Crystal, Space group, Method, Result
Y2Pd3AgGe4, "P-4m2, No. 115", ML-r2SCAN, volume 18.6 Å³/atom
CuScS2, "P2/c, No. 13", ML-r²SCAN with spin–orbit coupling, conduction spin splitting coefficient α 0.0000 eV Å
Ba2RhMnAu6, "Fm-3m, No. 225", ML-r2SCAN, unscreened plasma energy of free electrons 3.52 eV
La4VCuSn8Pd5, "Cmm2, No. 35", ML-r2SCAN, states at Fermi level 0.370 per eV per atom